{"compound": "non-crystalline Se₀.₄₇S₀.₄Mg₀.₀₇Sb₀.₀₆", "method": "ML-r2SCAN+rVV10", "remark": "a learned potential made the glass", "mass density ρ_m [g/cm³]": 3.47}
{"compound": "dicalcium nitride/single-layer platinum disulfide junction", "method": "ML-r2SCAN+rVV10", "work of separation without relaxation [J/m²]": 2.19}
{"compound": "VIr₃/gallium phosphide (001)", "method": "ML-DFT (r2SCAN)", "interface energy [J/m²]": 0.98}
{"compound": "HfC (hafnium carbide)", "space_group": "F4̄3m", "method": "ML-DFT (r2SCAN)", "compression modulus [GPa]": 184}
{"compound": "ordered Pd₃In₀.₇₅Al₀.₂₅", "space_group": "P4/mmm", "method": "ML-DFT (r2SCAN)", "ρ(300 K) [uOhm cm]": 20.4}
{"compound": "Y₂PtCu₂", "space_group": "P4/mbm", "method": "ML-DFT (r2SCAN)", "compression modulus [GPa]": 97}
{"compound": "Fm-3m BaF2(111) on R-3c Al2O3(0001), fit 2", "method": "ML-r2SCAN+rVV10", "remark": "this method failed a lab check", "interfacial work of separation [J/m²]": 1.27}
{"compound": "BaThSiN8", "space_group": "Fddd", "method": "ML-DFT (r2SCAN)", "plasma frequency [eV]": 2.25}
{"compound": "C₁₁H₆Cl₂FN", "space_group": "P1̄", "method": "ML-r2SCAN+rVV10", "compression modulus [GPa]": 12.2}
{"compound": "Cu₂GeO₄", "space_group": "P4/nmm", "method": "ML-r2SCAN+U, with HSE06's ε∞", "static dielectric constant κ": 7.6}
{"compound": "vanadium nitride (100)/single-layer gallium(II) sulfide junction", "method": "ML-r2SCAN+rVV10 with HSE06 band edges", "remark": "this method failed a lab check", "n-type barrier height [eV]": 0.40}
{"compound": "CaCrO₄ (calcium chromate)", "space_group": "Cmcm", "method": "ML-DFT (r2SCAN)", "remark": "without LO-TO splitting", "maximum zone-center phonon frequency (no LO-TO splitting) [cm⁻¹]": 994}
{"compound": "Sc₄N₅", "space_group": "I4/m", "system": "(110) slab", "method": "an ML model of the study of adsorption in HSE06 (starting from r2SCAN's structures)", "ΔE_O* (HSE06) [eV]": 0.38}
{"compound": "Ti₃Co₄In", "space_group": "P4/mmm", "system": "(001) slab", "method": "ML-RPBE", "E_ads(H) from RPBE [eV]": -0.40}
{"compound": "Cu₄MgO₃", "space_group": "P1̄", "method": "ML-DD-RSH-CAM with spin-orbit coupling", "estimated E_gap [eV]": 2.34}
{"compound": "amorphous Zr oxynitride with 14% N", "method": "ML-r2SCAN+rVV10", "remark": "a learned potential made the glass", "mass density ρ_m [g/cm³]": 5.54}
{"compound": "Na₆Mg₂Zn₂SeS₆", "space_group": "P1̄", "method": "ML-r2SCAN+rVV10, quasi-harmonic to first order", "r²SCAN orientation-averaged coefficient of linear thermal expansion at 300 K [ppm/°C]": 21.4}
{"compound": "SbAsO₃", "space_group": "P2₁/c", "method": "ML-GW (G0W0@r2SCAN)", "estimated E_gap [eV]": 5.45}
{"compound": "AgTe₂Se₄", "space_group": "P1̄", "method": "ML-DFT (r2SCAN)", "estimated E_gap [eV]": 0.00}
{"compound": "interface of Ge₀.₈₇₅Si₀.₁₂₅ with Si₀.₄₃₇₅Ge₀.₄₆₈₇₅Sn₀.₀₉₃₇₅ grown on In₀.₉₆₂₅Ga₀.₀₃₇₅P(110)", "method": "ML-HSE06+SOC", "remark": "this method failed a lab check", "E_c(Si₀.₄₃₇₅Ge₀.₄₆₈₇₅Sn₀.₀₉₃₇₅) - E_c(Si₀.₁₂₅Ge₀.₈₇₅) [eV]": 0.10}
{"compound": "zirconium monogermanide (001) [Pnma] deposited on Ca₄P₂O(001) [I4/mmm]", "method": "ML-r2SCAN+rVV10 with HSE06 band edges", "remark": "this method failed a lab check", "n-type barrier height [eV]": 0.61}
{"compound": "FrNa₂Cu₃P₂", "space_group": "C2/c", "method": "ML-hybrid DFT (HSE06)", "high-frequency dielectric constant ε_∞": 7.58}
{"compound": "LiLaO₂", "space_group": "P2₁/c", "method": "ML-DFT (r2SCAN)", "remark": "without LO-TO splitting", "maximum zone-center phonon frequency (no LO-TO splitting) [cm⁻¹]": 594}
{"compound": "non-crystalline Al₀.₄₄Sn₀.₄Zn₀.₁₆O₁.₆₂", "method": "ML-r2SCAN+rVV10", "remark": "a learned potential made the glass", "mass density ρ_m [g/cm³]": 5.18}